ML estimates:

Crystal & Space group & Case & Theory & Remark & ΔE$_f$(q = +1) with the Fermi energy at the VBM [eV] \\
\hline
BaP8 & P-1 & Ta on P's site, in the growth that favours it most & ML-r2SCAN with HSE06 band edges & further charges may be stable & 2.7 \\
N3 Sr2 Ta1 & C2/c, no. 15 & S incorporated on the N sublattice, in the growth regime where the defect forms most readily & ML-r2SCAN with HSE06 band edges & further charges may be stable & -0.3 \\